Surrogate-model predictions

TiAl(101) on YF3(001) (β-YF3 structure) | ML-estimated r²SCAN+rVV10 (remark: this method failed a lab check: a work of adhesion's change between two substrates) | ideal work of separation (W<sub>sep</sub>): 0.7 J/m2